Neural-network predictions for possibly hypothetical materials (not calculations):

At the ML-DFT (r2SCAN) level, Ni2 Rh1 Se1 Te1 [Pnma] shows an electrical resistivity at 300 K of 55 uOhm cm.
According to ML-r2SCAN+rVV10, without spin-orbit coupling, averaged at 300 K, over all directions, C2H2K2N8O5 [Pnna] has an average hole effective mass of 15.6 m_0.